Neither calculated nor measured, every value below is a machine-learned model's estimate of what the named method would find. Some random noise has been added.

Turning to the Ce(111)/α-MoB-type MoB(110) stack with an amount of O equivalent to 0.38 ML between the layers (remark: not checked against measurements), the ML-predicted r2SCAN work of separation after relaxation amounts to 2.5 J/m².
This section concerns Sb(0001) deposited over an amount of O equivalent to 2/3 ML on Al2O3(100) (β-gallia structure) (remark: not checked against measurements), whose impurity-modified work of separation in ML-predicted r2SCAN is 0.4 J/m2.
For an overlayer of Sb(0001) on S-ended 211 MAX-type Ti2SC(0001) with a sheet density of 3.8e14 C atoms per cm² at the buried interface (remark: this method has passed no lab check, and failed one on pairs that react), the ML-predicted r2SCAN+rVV10 interfacial work of separation (both surfaces relaxed, impurity retained by the one that binds it more strongly) is about 0.3 J/m2.
The relaxed adhesion energy (work per area to split the interface, minimized over which surface keeps the impurity) for the Cr(110)/WB(112) (α-MoB structure) stack with Si impurities at 1.3e15 cm⁻² between the layers (remark: not checked against measurements), according to ML-predicted r2SCAN, is about 2.85 J/m².
For reference, the ML-predicted r2SCAN relaxed interfacial work of separation for Sn(100) in contact with V-ended V2AlC(0001) (211 MAX structure) across an interface containing 13.1 atoms/nm² of N (remark: not checked against measurements) is 0.9 J/m².
